Machine-learning estimates, not calculations

ML-estimated r2SCAN+rVV10 predicts that hexagonal AuSn(0001) on hexagonal YGa₂(101̄1) has a work of separation of 2.29 J m⁻².